ZnSn4P2PdAu8 [C2/m] was studied in ML-r²SCAN, where its E_form equals -0.09 eV per atom.
Within ML-r²SCAN, amorphous Fe41B21Zr35P3 (remark: a learned potential made the glass) is found to have a ΔE_form of -0.16 eV per atom.
Within ML-r²SCAN with HSE06 band edges, interstitial Ru in Ca3Zn3Te2O12 [Ia-3d] (in the growth that favours it most) (remark: further charges may be stable) is found to have a formation energy with the Fermi level at midgap of 4.40 eV.
the Zr3Ti2Si3(0001) surface [P63/mcm] was studied in ML-r²SCAN, where its E_surf equals 2.09 J m-2.